| Crystal | Symmetry | Method | Bulk modulus [GPa] |
|---|---|---|---|
| SrCa2YPd2Rh2 | Amm2 | ML-r2SCAN meta-GGA | 65 |
| Ca2LaN2 | R-3m | ML-r2SCAN meta-GGA | 48.5 |
| Zn2HfIn | Fm-3m | ML-r2SCAN meta-GGA | 108 |
| Tc7Ir | P-6m2 | ML-r2SCAN meta-GGA | 335 |